Crystal; Space group; Functional; Predicted E_g [eV]
monoclinic Sr5Ca3Mn7TiO24; Cm; ML-r2SCAN+U; 0.95
monoclinic Y4Sc4Ta2Ni5Au5; Pc; ML-r2SCAN; 0.00